{"formula": "YAgTe2", "sg": "P-421m", "case": "Zr on Y's site", "xc": "ML-DFT-HSE06", "remark": "further charges may be stable", "trap level Et − Ev (1+/0) [eV]": 0.73}
{"formula": "GaP", "sg": "F-43m", "case": "Sn substituting for Ga", "xc": "ML-DFT-HSE06", "remark": "further charges may be stable", "trap level Et − Ev (1+/0) [eV]": 2.20}